ML-r2SCAN+rVV10 gives a SeAs(101) slab (space group P2_12_12_1) a specific surface energy of 0.24 J m-2.
ML-r²SCAN predicts that a Mg4AgAu(100) slab (space group C2/m) has a specific surface energy of 0.92 J m-2.
ML-r2SCAN+rVV10 predicts that a Ge2Sb2S5(010) slab (space group Cm) has a specific surface energy of 0.35 J m-2.
ML-r²SCAN predicts that the (0001) surface of Ti2Ag2O (space group R-3m) has a specific surface energy of 0.94 J m-2.